Surrogate-model predictions

When a complex of C substituting for Zr and interstitial Li at nearest-neighbour separation in monoclinic ZrO2 (space group P21/c) is calculated with surrogate HSE06, the binding energy for all-neutral constituents is 2.27 eV.

When a Cr interstitial next to interstitial Li in θ-Al2O3 is calculated with ML-estimated HSE06, the reaction energy gain for Cr_i(0) + Li_i(-1) → Cr_i–Li_i(-1) is 1.03 eV.